Machine-learning estimates, not calculations

Formula & Symmetry & System & Theory & Remark & Result \\
\hline
m-HfO2 & - & vacancy of O next to interstitial Cr & ML-HSE06 & shallow levels aren't counted & ε(+2/+1) measured down from the conduction band edge 2.26 eV \\
SiC & P63mc & In_C–V_C complex carrying total charge +3, 4H & estimated r2SCAN & - & migration enthalpy 4.72 eV \\